Estimated by a model fitted to DFT

Q: What does ML-predicted HSE give for C on O's site next to interstitial Cu in bixbyite In2O3 in Ia-3 (remark: shallow levels aren't counted)?
A: The E(1+/3+) - E$_{VBM}$ is 2.08 eV.

Task: estimate the ML-HSE result for the Mo–Cl complex (Mo$_\text{Ga}$–Cl$_\text{i}$) in GaAs.
Answer: binding energy E$_{b}$ for Fermi energy at the conduction band edge (positive if bound) 0.52 eV

Q: What does ML-r²SCAN give for Br interstitial migration in GaP (q=-1)?
A: The migration barrier is 0.91 eV.

Task: estimate the ML-predicted HSE result for In on Si's site next to O on C's site in 4H-SiC in P63mc.
Answer: binding energy E$_{b}$ for In$_\text{Si}$[1−] + O$_\text{C}$[1+] → (In$_\text{Si}$–O$_\text{C}$)[0] (positive if bound) 1.59 eV

Task: estimate the surrogate r²SCAN result for Na migration by the vacancy mechanism in ZrN in Fm-3m (rock-salt, on Zr's site, paired with a vacancy of Zr).
Answer: migration barrier 3.31 eV

Task: estimate the surrogate r²SCAN result for As interstitial migration in zircon-type HfSiO$_{4}$ in I4$_{1}$/amd, #141 (q=+5).
Answer: migration barrier 1.51 eV

Task: estimate the surrogate r²SCAN result for Cr interstitial migration in fluorite-type CaF$_{2}$ in Fm$\bar{3}$m, #225 (q=+1).
Answer: migration barrier 1.82 eV

Q: What does estimated HSE give for the Li–Y complex (Li$_\text{Sc}$–Y$_\text{Sc}$) in cubic Sc$_{2}$O$_{3}$ in Ia$\bar{3}$, #206 (remark: shallow levels aren't counted)?
A: The E(0/1+) - E$_{VBM}$ is 0.73 eV.

Q: What does ML-estimated HSE give for the Be–Ni complex (Be$_\text{La}$–Ni$_\text{La}$) in hexagonal La$_{2}$O$_{3}$ in P$\bar{3}$m1, #164 (remark: shallow levels aren't counted)?
A: The E(2+/3+) - E$_{VBM}$ is 0.23 eV.

Q: What does ML-HSE give for the Zr–Fe complex (Zr$_\text{Al}$–Fe$_\text{i}$) in AlN (remark: shallow levels aren't counted)?
A: The E(2+/3+) - E$_{VBM}$ is 0.55 eV.

Q: What does surrogate HSE give for the Be–N complex (Be$_\text{Al}$–N$_\text{O}$) in rhombohedral LaAlO$_{3}$ in R$\bar{3}$c, #167?
A: The binding energy E$_{b}$ for Be$_\text{Al}$[1−] + N$_\text{O}$[0] → (Be$_\text{Al}$–N$_\text{O}$)[1−] (positive if bound) is 0.22 eV.

Task: estimate the ML-predicted HSE result for a vacancy of Ga next to interstitial Mn in β-Ga2O3 in C2/m.
Answer: binding energy E$_{b}$ for V$_\text{Ga}$[2−] + Mn$_\text{i}$[2+] → (V$_\text{Ga}$–Mn$_\text{i}$)[0] (positive if bound) 4.59 eV